# Neural-network predictions for known or invented materials

Compound & Space group & Functional & ε_s \\
\hline
trigonal B2O3 & P3121 & ML-hybrid DFT (HSE06) & 4.8 \\
monoclinic MgFe2O4 & P21/c & ML-r2SCAN+U and HSE06 & 13 \\
orthorhombic Na3NbO4 & Pmn21 & ML-DFT (r2SCAN) & 5.1 \\
LaIn2AlS6 & C2/c & ML-r2SCAN+rVV10 & 12 \\